Estimated by a model fitted to DFT

## NiSi(001)/RbNdSe2(10-11) junction
ML-r2SCAN+rVV10 results
remark: this method failed a lab check: work of separation
W_sep: 0.84 J m⁻²

## Ta2AlC(0001)/Ir(110) junction
ML-r2SCAN+rVV10 results
W_sep: 6.83 J m⁻²

## Nb3Se4(10-10)/Sb2Se3(100) junction
ML-r2SCAN+rVV10 results
remark: this method failed a lab check: work of separation
W_sep: 0.86 J m⁻²

## Pb(001) coating on α-MoB-structured MoB(110)
ML-r2SCAN+rVV10 results
remark: this method has passed no lab check, and failed one on pairs that react
W_sep: 1.63 J m⁻²

## MoSi2(001)/Nb3Si2(100) junction
ML-r2SCAN+rVV10 results
W_sep: 3.74 J m⁻²

## Co2FeAl(111)/KH(100) junction
ML-r2SCAN+rVV10 results
remark: this method failed a lab check: work of separation
W_sep: 1.06 J m⁻²

## Ni3Sn4(100)/HoAs(100) junction
ML-r2SCAN+rVV10 results
W_sep: 1.81 J m⁻²

## Pm-3m MgAg(100) on I4/mcm Mo2B(211)
ML-r2SCAN+rVV10 results
W_sep: 2.59 J m⁻²

## Ag2SiO3(011)/BaAgP(10-12) junction
ML-r2SCAN+rVV10 results
W_sep: 2.15 J m⁻²

## Ni3B(010)/ZrSi(010) junction
ML-r2SCAN+rVV10 results
W_sep: 4.79 J m⁻²

## P-3m1 PdTe2(0001) on P6/mmm YB2(10-11)
ML-r2SCAN+rVV10 results
W_sep: 1.69 J m⁻²

## Cmc21 BaZnF4(110) on P-3m1 BaMg2Sb2(10-11)
ML-r2SCAN+rVV10 results
W_sep: 0.87 J m⁻²

## P63/mmc WB2(0001) on Fm-3m DyH2(111)
ML-r2SCAN+rVV10 results
W_sep: 2.99 J m⁻²

## PtGe(101)/PaOBr3(10-1) junction
ML-r2SCAN+rVV10 results
remark: this method failed a lab check: work of separation
W_sep: 0.38 J m⁻²

## PtSn2(110)/YH2(110) junction
ML-r2SCAN+rVV10 results
W_sep: 1.6 J m⁻²

## Pd3Sn(100)/Sc3InN(100) junction
ML-r2SCAN+rVV10 results
W_sep: 3.66 J m⁻²